Calculated results with some random noise added

Within approximate HSE, S on O's site next to W on Hf's site in monoclinic HfO2 in P21/c (remark: S_O–W_Hf(+8) may not be converged; the host may rearrange around S_O–W_Hf(+8); the host may rearrange around S_O(+6); S_O(+6) may not be converged; a level of S_O–W_Hf may be missing) is found to have an E_bind (S_O^{+6} + W_Hf^{+2} ⇌ (S_O-W_Hf)^{+8}, isolated defects minus complex) of -2.16 eV.